## Ca2TiSi2(130) [Ibam]
ML-r2SCAN+rVV10 results
work function: 2.91 eV

## Rb4K4Pt [I4/m], (001) surface
ML-r²SCAN results
work function: 2.07 eV

## Ru6C5O(10-1) [C2/m]
ML-r²SCAN results
work function: 4.87 eV

## Co3In2Bi2(114) [Immm]
ML-r²SCAN results
work function: 4.21 eV

## ZrTa2C(130) [Cmmm]
ML-r²SCAN results
work function: 4.10 eV

## La2PdPtSb2(11-20) [P3m1]
ML-r2SCAN+rVV10 results
work function: 3.63 eV

## LaS2(101) [P4/nmm]
ML-r2SCAN+rVV10 results
work function: 4.59 eV

## InTa2C3 [P21/m], (102) surface
ML-r²SCAN results
work function: 4.07 eV

## ScGa(100) [Fm-3m]
ML-r²SCAN results
work function: 3.87 eV

## Sc3NiN(011) [Cmcm]
ML-r²SCAN results
work function: 3.31 eV

## YNiSn [Pnma], (101) surface
ML-r²SCAN results
work function: 3.19 eV

## ZrSb [P-6m2], (11-20) surface
ML-r²SCAN results
work function: 3.97 eV